Estimates, from a fitted model

Columns: ML-estimated work function [eV]; ML-estimated thermal conductivity λ [W/(m K)]
CH6NIrCl3 5.15 1.3
GdS3 4.89 2.7
SrS6 4.87 1.4